Estimated by a model fitted to DFT

| compound | case | method | remark | result |
|---|---|---|---|---|
| 4H-SiC | Ta in place of one C atom next to a H atom at an interstitial site | ML-estimated HSE06 | shallow levels aren't counted | transition level above valence band (+2/0) 1.26 eV |
| monoclinic HfO2 | nearest-neighbour configuration of the Ni-on-Hf substitution and the Ni_Hf substitutional defect | estimated HSE06 | shallow levels aren't counted | ε(+2/+1) − E_V 0.32 eV |